Wherever a method is named below, the value is a machine-learned estimate of what it would give, not a calculation or measurement. Some random noise has been added.

In the ML-r2SCAN description of NbB on Si(001) with an extra Ni atom between lattice sites at the interface (remark: an idealized interface), the segregation energy (negative when the best interface site is more stable than a site inside the semiconductor) is about -1.6 eV.
The ML-r2SCAN number for the bulk-to-interface segregation energy of As substituting for Si at the interface between Ir and SiGe(110) (remark: an idealized interface) is -1.13 eV.
ML-r2SCAN puts the solute segregation energy (energy with the dopant at its preferred interface site less that with it in the semiconductor) for an interstitial Co atom at the junction of Ta and Si(110) (remark: an idealized interface) at about -2.56 eV.
As for an interstitial Au atom at the junction of Nb (bcc) and Si(110) (remark: an idealized interface), the segregation energy per atom (most stable interface position minus a position inside the semiconductor) with ML-r2SCAN comes out at -2.95 eV.
